Within ML-DFT-r2SCAN, CuCdAl2Si3ScN8 in Pc is found to have an ε_elec from r2SCAN of 5.2. Within ML-DFT-r2SCAN, Rb2GeTe3O12 in R-3m is found to have an ε_elec from r2SCAN of 3.6. MoSSe monolayer (S side down) supported on TiC(100) was studied in ML-r²SCAN+rVV10 with HSE06 band edges (remark: this method failed a lab check), where its n-type Schottky barrier equals 0.4 eV. the BO0.33N0.78/Ge interface was studied in ML-r²SCAN with hybrid band edges (remark: a learned potential made the glass; this method failed a lab check), where its conduction band discontinuity (insulator relative to the semiconductor) equals 3.7 eV. cubic SrMg(111) on top of tetragonal Nb5Ge3(101) was studied in ML-r²SCAN+rVV10 (remark: this method failed a lab check), where its interfacial work of separation equals 2.1 J/m^2. A S_{As} center in Ba3As14 in P2_1/c was studied in ML-r²SCAN+rVV10 with HSE06 band edges (remark: further charges may be stable), where its (+/0) donor level above the valence band equals 1.0 eV. Within ML-r²SCAN+rVV10, Fr3YTeSe2 in Ima2 is found to have an estimated band gap of 2.2 eV. Within ML-r²SCAN+rVV10, bilayer As2SO6 (remark: this method failed a lab check) is found to have a work of adhesion of 0.31 J/m^2.